Values estimated by a neural network for possibly hypothetical materials (not calculations)

With ML-r2SCAN+rVV10, we obtain for the (100) surface of BaCdTe2 (P21/c) a specific surface energy of 0.42 J/m².